Estimates for ideal, clean interfaces

| crystal | theory | remark | work of separation [J m-2] |
|---|---|---|---|
| cubic InSb (111)A covered by hexagonal ZrB2 (0001) | surrogate r2SCAN+rVV10 | this method failed a lab check: work of separation | 2.7 |
| hexagonal CuS (0001) covered by γ′-Cu3Al (001) | surrogate r2SCAN+rVV10 | - | 1.7 |